Values estimated by a neural network for known or invented materials.

With ML-r2SCAN, we obtain for the (100) facet of gadolinium orthogallate (GdGaO3) (Pm) (from the bulk band edges) an IP of 6.63 eV.

Calculations on a (111)-oriented Nb2Ca3O8 surface (C2/m) (from the bulk band edges) with ML-r2SCAN yield an IP of 6.79 eV.

With ML-r2SCAN+U, we obtain for the (11-1) surface of LiCaPuO5 (C2/c) (from the bulk band edges) an IP of 6.32 eV.

With ML-HSE06, we obtain for a (211)-oriented SiOS surface (P213) (from the bulk band edges) an IP of 8.33 eV.